Machine-learning estimates for known or invented materials:

* WSb2 (#12): ML-r2SCAN α_V/3 at room temperature 8.4 10⁻⁶/K
* WMo31O48 (#146): ML-r²SCAN+U effective mass of electrons 9.8 m0
* Ag2CdGeSe2S2 (C2): ML-r²SCAN+rVV10 heat of formation -0.37 eV per atom
* La3Ga3Fe2Si3Sn3 (P-31c): ML-r2SCAN intraband plasma frequency 2.19 eV
* (010) Ca3VN3 surface (#63), from the bulk band edges: ML-r2SCAN VBM depth below vacuum 2.28 eV
* Li5Gd3Sn2Bi4 (#225): ML-r2SCAN predicted E_gap 0.03 eV
* MgSr7Cu2Co6O24 (#38): ML-r²SCAN+U predicted E_gap 0.00 eV
* SbGa(BO3)2 (#12), 300 K: ML-r²SCAN+U lattice thermal conductivity κ_l in the absence of isotopic disorder 4.3 W/m·K
* PrV3O9 (#9): ML-r2SCAN hole effective mass m_p* 9.9 m0
* ZrGe11N16 (Pm), (010) surface: ML-r2SCAN VBM depth below vacuum 5.36 eV
* NaBaBWO6 (#14): ML-r2SCAN rigidity modulus 27.8 GPa
* P42/mnm TiO2(110) on Fm-3m Cs2PtCl6(100): ML-r²SCAN+rVV10 with HSE06 band edges VBO (film − the substrate) -1.35 eV
* Zr2ScTaSb2Te2Ir4 (P21/c), (010) surface: ML-r2SCAN VBM depth below vacuum 4.03 eV
* amorphous In5S95: ML-r2SCAN (remark: a learned potential made the glass) DC dielectric constant 5.55
* Sc2InN3 (#193), Sc vacancy defect: ML-r²SCAN with HSE06 band edges (remark: further charges may be stable) (0/-) charge transition level above the VBM 0.49 eV
* Sc2SbS5 (C2), Sb on S's site: ML-HSE06 (remark: further charges may be stable) (+/0) charge transition level above the VBM 0.77 eV
* Be2CrC3 (#36): ML-r2SCAN intraband plasma frequency 1.45 eV
* Cu2TiTa3O11 (#9): ML-r²SCAN+U+rVV10 heat of formation -2.67 eV per atom
* film of tetragonal HgCdTe2(001) [zincblende (100)] on orthorhombic ThSe2(100): ML-r²SCAN+rVV10 with HSE06 band edges VBO (film − the substrate) 0.95 eV
* β-(Al0.625Ga0.375)2O3–β-Ga2O3 heterointerface, pseudomorphic on β-AlIn0.25Ga0.75O3(010): an ML model of a dielectric-dependent hybrid + spin-orbit coupling (remark: this method failed a lab check) VBO (first layer − the second layer) -0.07 eV
* GaAs–In0.0625Al0.9375As0.5625P0.4375 heterointerface, pseudomorphic on InP(001): ML-HSE06 + spin-orbit coupling (remark: this method failed a lab check) VBO (first layer − the second layer) 0.63 eV
* (102) MgIn2GeN4 surface (#121), from the bulk band edges: ML-r2SCAN VBM depth below vacuum 5.62 eV
* β-AlGaO3–β-AlIn0.25Ga0.75O3 heterointerface, pseudomorphic on β-Al0.5Ga1.5O3(001): an ML model of a dielectric-dependent hybrid + spin-orbit coupling (remark: this method failed a lab check) CBO (second layer − the first layer) -0.41 eV
* Sc5AuGa4 (#123), neutral Au vacancy defect, in the gold-rich limit: ML-r2SCAN energy of formation 1.64 eV